At the ML-r2SCAN meta-GGA level, amorphous SiO₂/HfO₂ with a mixed-oxide dipole layer (75% Y, 25% Lu) (remark: a learned potential made the glass; this method failed a lab check; the HfO2 is largely crystalline) shows a threshold-voltage change (ΔVTH) of -0.35 V.
According to ML-r2SCAN meta-GGA, hexagonal Y₃PtIn₃Sn₂ intermetallic (No. 189) has a bare plasma frequency ωpl of 3.4 eV.
According to ML-r2SCAN+rVV10, melt-quenched amorphous Te₀.₃₆Ge₀.₃₅As₀.₁₅Se₀.₁₄ (remark: a learned potential made the glass) has an E_form of 0.0 eV per atom.
At the ML-r2SCAN meta-GGA level, V_N× in orthorhombic barium strontium bismuth nitride BaSrBiN₂ (No. 47) (N-rich chemical potentials) shows an energy of formation of 0.5 eV.
At the ML-r2SCAN meta-GGA level, the (100) surface of Sr2Mg3F10 (C2/m) shows a valence band maximum below the vacuum level of 8.3 eV.
At the ML-DFT (PBEsol) level, rhombohedral silver strontium vanadium oxide AgSrVO₄ (No. 161) shows a bulk elastic modulus of 78 GPa.
At the ML-r2SCAN meta-GGA level, V_O× in triclinic Na₄ZnTi₂Si₁₀B₂O₃₀ (No. 2) (O-rich chemical potentials) shows an energy of formation of 5.1 eV.
According to ML-r2SCAN meta-GGA, Ni₂B/CdTe(110) has an interfacial energy of 1.4 J/m².
According to ML-r2SCAN meta-GGA, a dilute Ge solute in Ru (P63/mmc) has a ΔH_sol (elemental solute reference) of 0.2 eV.
According to ML-r2SCAN meta-GGA, Ba2ZrTiP4 (P-1) has an effective mass of electrons of 0.6 m_e.
According to ML-r2SCAN+U on a learned potential's paths, O vacancy migration in monoclinic Sr₂CrSbO₆ (No. 12) (ion charge: -2, path: the easiest) has a migration barrier Em of 0.8 eV.
At the ML-r2SCAN+U level, the (0001) surface plane of rhombohedral TlSn₂GeO₃(PO₄) (No. 148) shows a valence band maximum below the vacuum level of 5.8 eV.
At the ML-r2SCAN meta-GGA level, Bi and Sr on each other's sites in trigonal strontium bismuth oxide Sr₄Bi₂O₉ (No. 165) (charge: 0) shows an energy cost of swapping two nearby atoms of 1.7 eV.
At the ML-r2SCAN+rVV10 level, melt-quenched amorphous Hf₀.₃₉Si₀.₂₅In₀.₂₂Mg₀.₁₄O₁.₇₅ (remark: a learned potential made the glass) shows an E_form of -3.0 eV per atom.
At the ML-r2SCAN meta-GGA level, Y₃Ca/SiO₂ (remark: a learned potential made the glass; this method failed a lab check) shows an EWF of 3.0 eV.
At the ML-r2SCAN meta-GGA level, Y6SbS4 (P21/m) shows a bulk elastic modulus of 78 GPa.
According to ML-r2SCAN+rVV10, a ZnO(101̄0)/BaNiF₆(101̄0) stack (remark: this method failed a lab check) has a W_sep of 0.6 J/m².
At the ML-r2SCAN meta-GGA level, tetragonal Ra₂Ga₂AsPO₂ (No. 115) shows a high-frequency relative permittivity of 7.3.
According to ML-r2SCAN meta-GGA, orthorhombic Na₂HoWO₄(PO₄) (No. 73) has a hole mass of 14 m_e.
At the ML-HSE06 hybrid DFT level, Baᵢ in monoclinic Ba₂Ca₂Sn₃WO₁₂ (No. 15) (remark: further charges may be stable) shows a donor level (+1/0) above Ev of 1.8 eV.
According to ML-r2SCAN+rVV10 with HSE06 band edges, InI(010) with a PtSi(100) overlayer (remark: this method failed a lab check) has an electron barrier height of 0.9 eV.
At the ML-r2SCAN meta-GGA level, orthorhombic ZnBON (No. 29) (remark: without LO-TO splitting) shows a highest optical phonon frequency at Γ of 1083 cm^-1.
According to ML-r2SCAN meta-GGA, ScPd₃/InAlAs₂(110) has an interfacial energy of 0.4 J/m².
According to ML-r2SCAN+U, monoclinic TiPO₄·H₂O (No. 15) has a shear modulus of 46 GPa.